# ML estimates for real and hypothetical materials (not calculations)

Crystal  Method  n-type SBH [eV]
Cu(111) on La2O3(0001) (A-type sesquioxide structure)  ML-r²SCAN+rVV10 with HSE06 band edges  2.28
Li(110)/LaScO3(100)  ML-r²SCAN+rVV10 with HSE06 band edges  1.25
Cu(111) on Li2O(111) (antifluorite structure)  ML-r²SCAN+rVV10 with HSE06 band edges  5.14
Co(0001)/Hf-terminated SrHfO3(010)  ML-r²SCAN+rVV10 with HSE06 band edges  2.58
Sr(111)/CaMoO4(112)  ML-r²SCAN+rVV10 with HSE06 band edges  0.37
Pb(111) on Al2SiO5(101) (andalusite structure)  ML-r²SCAN+rVV10 with HSE06 band edges  2.49
Cu3Au(111)/baddeleyite-type ZrO2(001)  ML-r²SCAN+rVV10 with HSE06 band edges  1.35
Sb(0001) on ZrO2(210) (polar orthorhombic hafnia structure)  ML-r²SCAN+rVV10 with HSE06 band edges  2.46
Al(111) on Hf-ended SrHfO3(010) (orthorhombic perovskite structure)  ML-r²SCAN+rVV10 with HSE06 band edges  1.73
Pb(111)/BaO(110)  ML-r²SCAN+rVV10 with HSE06 band edges  0.63
Rh(111)/LaPO4(001)  ML-r²SCAN+rVV10 with HSE06 band edges  3.67
W(110) on Li2CO3(001) (zabuyelite structure)  ML-r²SCAN+rVV10 with HSE06 band edges  3.71
Ru(0001) on BeAl2O4(101) (olivine structure)  ML-r²SCAN+rVV10 with HSE06 band edges  4.71
Pt3Sn(111) on Zr-ended SrZrO3(101) (orthorhombic perovskite structure)  ML-r²SCAN+rVV10 with HSE06 band edges  2.62
CuAu(101)/YTaO4(010)  ML-r²SCAN+rVV10 with HSE06 band edges  1.46
CuAu(101) on Sn-ended CaSnO3(010) (orthorhombic perovskite structure)  ML-r²SCAN+rVV10 with HSE06 band edges  1.61
Pd(111)/polar orthorhombic hafnia-type HfO2(210)  ML-r²SCAN+rVV10 with HSE06 band edges  3.38
Pb(111)/InTaO4(010)  ML-r²SCAN+rVV10 with HSE06 band edges  1.93
Tl(0001) on NaCl(110) (rock salt structure)  ML-r²SCAN+rVV10 with HSE06 band edges  2.44
Y(0001)/ZnO(10−10)  ML-r²SCAN+rVV10 with HSE06 band edges  -0.31
Al(111)/BaO(001)  ML-r²SCAN+rVV10 with HSE06 band edges  0.36
Ni(001)/AlF3(01−12)  ML-r²SCAN+rVV10 with HSE06 band edges  2.29
Au(001)/SrMoO4(112)  ML-r²SCAN+rVV10 with HSE06 band edges  1.73
Co(0001)/LaAlO3(10−14)  ML-r²SCAN+rVV10 with HSE06 band edges  1.56
Ta(110) on Mg-ended KMgF3(001) (cubic perovskite structure)  ML-r²SCAN+rVV10 with HSE06 band edges  3.54
Cd(0001)/La2SiO5(−101)  ML-r²SCAN+rVV10 with HSE06 band edges  2.65
Ni(111)/PbWO4(101)  ML-r²SCAN+rVV10 with HSE06 band edges  1.97
Ir(001) on Si3N4(10−10) (β-silicon nitride structure)  ML-r²SCAN+rVV10 with HSE06 band edges  3.82
Au(111) on Sr2TiO4(001) (K2NiF4 structure)  ML-r²SCAN+rVV10 with HSE06 band edges  2.09
Re(0001) on Li3PO4(110) (lithiophosphate structure)  ML-r²SCAN+rVV10 with HSE06 band edges  4.48
Ni(111)/Si2N2O(010)  ML-r²SCAN+rVV10 with HSE06 band edges  4.25
Ta(110)/MgO(110)  ML-r²SCAN+rVV10 with HSE06 band edges  2.35